crystal; space group; system; functional; remark; result
HgTl2Se4 in bilayer form; -; -; ML-r²SCAN+rVV10; this method failed a lab check; interlayer separation energy 0.359 J m-2
Ca2Ir2MgSn3; Cm; (010) surface; ML-r2SCAN meta-GGA; -; surface energy γ 1.06 J m-2